A fitted model's guesses

When the (201) surface plane of NaAgZrS3 (P2_1/m, monoclinic) is calculated with an ML model of the study of adsorption in HSE06 (starting from r2SCAN's structures), the HSE06-calculated oxygen adsorption energy ΔE_O is 1.60 eV. When ScSb (Fm-3m) is calculated with ML-r2SCAN+rVV10 (remark: without LO-TO splitting), the top zone-centre optical mode is 214 cm^-1. When AgZnGaSe3 (I-42d, tetragonal) is calculated with ML-r2SCAN+rVV10, the G-modulus is 20.5 GPa. When Hf solute in Ag at 600 K is calculated with ML-r²SCAN, the Gibbs energy of GB segregation is -0.09 eV. We ran ML-HSE06 on PbYO2 (R-3m, rhombohedral) and found that its predicted bandgap energy is 0.00 eV. We ran ML-DD-RSH-CAM on a W dopant on a vanadium site (W_{V}) in Zn2VN3 (Cmc2_1, orthorhombic) (remark: further charges may be stable) and found that its (0/+1) CTL above the VBM is 2.24 eV. When PdAs2 on AlSb(110) is calculated with ML-r²SCAN, the specific interface energy γ_i is 0.56 J/m2. We ran ML-HSE06 on a Mg dopant on an Y site (Mg_{Y}) in LaY7O12 (C2/c, monoclinic) (remark: further charges may be stable) and found that its acceptor ionization energy (-1/0) is 0.89 eV.